Estimates, from a fitted model

# ML-estimated electron effective mass [m₀]; ML-estimated enthalpy of formation from the elements [eV/atom]; ML-estimated thermal conductivity [W/(cm K)]; ML-estimated band gap [electron volts]
Cu0.04Ag0.96Br 0.276 -0.51 0.0060 2.57
Ge2K2SSe4 0.80 -0.8 0.0079 2.32
CsHgSb (cesium mercury antimonide) 0.084 -0.41 0.010 0.48
EuAl2Se4 0.53 -1.5 0.015 2.78
Ba2SbP2 0.55 -1.0 0.011 0.69
AgLu5Se8 0.427 -1.8 0.017 1.79
InGaMg2O5 (indium gallium magnesium oxide) (P63/mmc) 0.307 -2.5 0.12 4.12
Ga0.02In1.98O3 (gallium indium oxide) 0.211 -1.9 0.10 3.26
S5P2 1.73 -0.24 0.036 3.08
Rb2SiAs2 0.76 -0.54 0.014 1.57
Cd1.15In0.051Sc1.649Sn0.15O4 0.447 -2.9 0.041 4.41
NbAgTe2O7 1.84 -1.6 0.012 3.09
BaTa2O6 (barium tantalum oxide) 1.13 -3.2 0.025 3.65
GaSeCl 0.410 -1.1 0.020 3.20
KTaO2.25Se0.75 (Pm-3m) 0.52 -2.5 0.035 1.92
MnZnS2 1.30 -1.0 0.050 3.35
Eu3P6O6B8 0.92 -1.7 0.072 1.70
TlLaO2 0.75 -2.5 0.018 2.85
InGaNi2S5 (indium gallium nickel sulfide) 1.09 -0.67 0.029 1.41
Zn2O (zinc oxide) 0.271 -1.0 0.08 1.75
RbGd2TaO6 (rubidium gadolinium tantalum oxide) 1.09 -3.4 0.020 4.74
Pb0.6Sn0.4Se (lead tin selenide) 0.055 -0.47 0.013 0.10
AgP3H2O9 1.17 -1.9 0.015 4.44
BeGaGeP3 0.392 -0.38 0.25 1.84